Machine-learning estimates, not calculations

| Crystal | Method | Remark | Work of separation [J/m²] |
|---|---|---|---|
| Ni(001) on Sr-ended orthorhombic perovskite-type SrZrO$_3$(010) | estimated r2SCAN+rVV10 | this method failed a lab check: a work of adhesion's change between two substrates | 1.45 |
| Sr(111) on ζ-Fe2N-type V$_2$C(110) | estimated r2SCAN+rVV10 | this method has passed no lab check, and failed one on pairs that react | 2.07 |
| tetragonal CoPt(001)/rhombohedral KPrO$_2$(10-14) junction | estimated r2SCAN+rVV10 | this method failed a lab check: work of separation | 1.14 |
| hexagonal TiB$_2$(0001)/6H SiC(10-10) junction | estimated r2SCAN+rVV10 | this method failed a lab check: work of separation | 5.85 |
| rhombohedral KSmS$_2$(10-11)/tetragonal AgGaS$_2$(110) junction | estimated r2SCAN+rVV10 | - | 0.52 |
| tetragonal CuAu(101)/tetragonal SnO$_2$(110) junction | estimated r2SCAN+rVV10 | this method failed a lab check: work of separation | 1.38 |
| TiSi$_2$(021) (Cmcm)/cubic LaPt$_2$(110) junction | estimated r2SCAN+rVV10 | - | 3.25 |
| tetragonal Ti$_5$Se$_4$(100)/tetragonal NbTe$_4$(100) junction | estimated r2SCAN+rVV10 | - | 0.63 |